Calculated results with some random noise added

A pair made of C incorporated on the O sublattice and Si incorporated on the Zr sublattice in monoclinic zirconia was studied in approximate HSE (remark: the host may rearrange around C_O–Si_Zr(+6); C_O–Si_Zr(+6) may not be converged; C_O(+6) may not be converged), where its complex binding energy (positive = bound) for Fermi level at the host's own trapped hole's level equals 1.62 eV.
A pair made of Mg incorporated on the Hf sublattice and Y incorporated on the Hf sublattice in monoclinic HZO (HfZrO4) (Pc) (an ordered alloy) was studied in approximate HSE (remark: Mg_Hf–Y_Hf(-3) can rearrange into a lower defect; Mg_Hf–Y_Hf can rearrange into a lower defect), where its complex binding energy (positive = bound) for Mg_Hf^{-2} + Y_Hf^{-1} ⇌ (Mg_Hf–Y_Hf)^{-3} equals -0.43 eV.
Within approximate HSE, a pair made of a vacancy on the O sublattice and a vacancy on the O sublattice in cubic scandium oxide (Ia-3) is found to have a complex binding energy (positive = bound) for V_O^{+1} + V_O^{+2} ⇌ (V_O–V_O)^{+3} of -0.62 eV.
Within approximate HSE, a pair made of S incorporated on the O sublattice and interstitial O in baddeleyite-type hafnium oxide (remark: S_O–O_i(+2) has rearranged away from the named sites) is found to have a complex binding energy (positive = bound) for S_O^{+2} + O_i^{0} ⇌ (S_O–O_i)^{+2} of 3.87 eV.
A pair made of O incorporated on the C sublattice and a F interstitial defect in 4H-silicon carbide was studied in approximate HSE, where its complex binding energy (positive = bound) for E_F at the VBM equals 1.36 eV.
A pair made of a lattice vacancy and a Li interstitial defect in silicon (Si) was studied in approximate HSE (remark: the atom fills the vacancy; the host may rearrange around v_Si(-2)), where its complex binding energy (positive = bound) for E_F at the CBM equals 1.48 eV.
Within approximate HSE, a pair made of Cd incorporated on the Ga sublattice and Mg incorporated on the Ga sublattice in gallium nitride (GaN) is found to have a complex binding energy (positive = bound) for neutral defects of 0.22 eV.
Within approximate HSE, a pair made of O incorporated on the N sublattice and Si incorporated on the B sublattice in c-boron nitride is found to have a complex binding energy (positive = bound) for neutral defects of 2.49 eV.
C on O's site next to interstitial H in beta-Ga2O3 (C2/m) was studied in approximate HSE, where its complex binding energy (positive = bound) for C_O^{0} + H_i^{+1} ⇌ (C_O–H_i)^{+1} equals -0.26 eV.
Within approximate HSE, a vacancy of In next to a vacancy of P in zinc-blende InP (F-43m) (remark: v_In(0) can rearrange into a lower defect; the host may rearrange around v_In(0); v_In can rearrange into a lower defect) is found to have a complex binding energy (positive = bound) for neutral defects of 3.12 eV.
Within approximate HSE, Hf on Al's site next to a vacancy of Al in theta-Al2O3 (C2/m) is found to have a complex binding energy (positive = bound) for Hf_Al^{+1} + V_Al^{0} ⇌ (Hf_Al–V_Al)^{+1} of 0 eV.
Within approximate HSE, Si on C's site next to interstitial C in C (Fd-3m) is found to have a complex binding energy (positive = bound) for Si_C^{0} + C_i^{-2} ⇌ (Si_C–C_i)^{-2} of 2.79 eV.